Estimated by a model fitted to DFT

- TiB(101)–Pb(111) interface: estimated r2SCAN+rVV10 (remark: this method has passed no lab check, and failed one on pairs that react) work of separation 1.94 J/m²